Estimated by a model fitted to DFT

When P-3m1 CaMg2N2(0001) on P42/ncm AuI(001) is calculated with ML-estimated r²SCAN+rVV10, the work of separation is 0.35 J/m².
When Mo$_2$C(010) [Pbcn] deposited on TaN(10$\bar{1}$0) [P$\bar{6}$2m] is calculated with ML-estimated r²SCAN+rVV10, the work of separation is 5.1 J/m².
When La$_4$Ti$_3$O$_{12}$(0001) [R$\bar{3}$] deposited on BiNbO$_4$(010) [Pnna] is calculated with ML-estimated r²SCAN+rVV10, the work of separation is 1.01 J/m².
We ran ML-estimated r²SCAN+rVV10 on Hf$_2$S(0001) [P6$_3$/mmc] deposited on Cu$_2$CdGeTe$_4$(001) [I$\bar{4}$2m] (remark: this method failed a lab check: work of separation) and found that its work of separation is 2.65 J/m².
We ran ML-estimated r²SCAN+rVV10 on Pd(111) [Fm$\bar{3}$m] deposited on Ag$_2$F(10$\bar{1}$0) [P$\bar{3}$m1] and found that its work of separation is 1.84 J/m².
When Mo$_2$B(001) [I4/mcm] deposited on ZrOS(100) [P2$_1$3] is calculated with ML-estimated r²SCAN+rVV10 (remark: this method failed a lab check: work of separation), the work of separation is 3.13 J/m².
We ran ML-estimated r²SCAN+rVV10 on Pnma TlAgTe(001) on P-3m1 SrMg2Bi2(10-11) and found that its work of separation is 0.67 J/m².
When Fm-3m SrCl2(110) on Fm-3m Rb2Te(110) is calculated with ML-estimated r²SCAN+rVV10, the work of separation is 0.4 J/m².
When NdGa$_2$(10$\bar{1}$1) [P6/mmm] deposited on V$_3$Si(111) [Pm$\bar{3}$n] is calculated with ML-estimated r²SCAN+rVV10, the work of separation is 3.28 J/m².
When MoSi$_2$(101) [I4/mmm] deposited on V$_2$MoO$_8$(010) [Cmm2] is calculated with ML-estimated r²SCAN+rVV10 (remark: this method failed a lab check: work of separation), the work of separation is 2.09 J/m².
We ran ML-estimated r²SCAN+rVV10 on ScB$_2$(11$\bar{2}$0) [P6/mmm] deposited on LaAsTe(001) [Pnma] (remark: this method failed a lab check: work of separation) and found that its work of separation is 1.51 J/m².
When Ir(111) on B-ended MgB2(10−14) (aluminium diboride structure) is calculated with ML-estimated r²SCAN+rVV10 (remark: this method has passed no lab check, and failed one on pairs that react), the work of separation is 3.61 J/m².
We ran ML-estimated r²SCAN+rVV10 on Xe(111) [Fm$\bar{3}$m] deposited on WSe$_2$(0001) [P6$_3$/mmc] and found that its work of separation is 0.16 J/m².
When MnSb(10$\bar{1}$0) [P6$_3$/mmc] deposited on Ni$_3$Si(111) [Pm$\bar{3}$m] is calculated with ML-estimated r²SCAN+rVV10, the work of separation is 2.36 J/m².
We ran ML-estimated r²SCAN+rVV10 on Fm-3m NaCl(100) on C2/m Al2O3(100) and found that its work of separation is 0.3 J/m².
We ran ML-estimated r²SCAN+rVV10 on Nb$_3$B$_4$(001) [Immm] deposited on MoP(10$\bar{1}$1) [P$\bar{6}$m2] and found that its work of separation is 4.65 J/m².
When P-1 HfZrO4(001) [baddeleyite (001)] on Pmc21 InGaN2(010) [wurtzite (10-10)] is calculated with ML-estimated r²SCAN+rVV10, the work of separation is 1.74 J/m².
When BaZnF$_4$(010) [Cmc2$_1$] deposited on SrSnO$_3$(001) [Pnma] is calculated with ML-estimated r²SCAN+rVV10, the work of separation is 1 J/m².
We ran ML-estimated r²SCAN+rVV10 on Zr$_5$Ge$_3$(10$\bar{1}$0) [P6$_3$/mcm] deposited on Cr$_5$B$_3$(101) [I4/mcm] and found that its work of separation is 4.36 J/m².
When SiTe$_2$(0001) [P$\bar{3}$m1] deposited on Nb$_5$Se$_4$(100) [I4/m] is calculated with ML-estimated r²SCAN+rVV10, the work of separation is 0.37 J/m².
We ran ML-estimated r²SCAN+rVV10 on ScPt(110) [Pm$\bar{3}$m] deposited on SnO$_2$(110) [P4$_2$/mnm] (remark: this method failed a lab check: work of separation) and found that its work of separation is 2.36 J/m².
When SnF$_3$(110) [Fm$\bar{3}$m] deposited on ZnTe(110) [F$\bar{4}$3m] is calculated with ML-estimated r²SCAN+rVV10, the work of separation is 0.34 J/m².
When Pd$_2$Si(10$\bar{1}$0) [P$\bar{6}$2m] deposited on Ta(110) [Im$\bar{3}$m] is calculated with ML-estimated r²SCAN+rVV10, the work of separation is 4.36 J/m².
We ran ML-estimated r²SCAN+rVV10 on Re(10$\bar{1}$1) [P6$_3$/mmc] deposited on Cu$_6$Sn$_5$(110) [C2/c] and found that its work of separation is 3.62 J/m².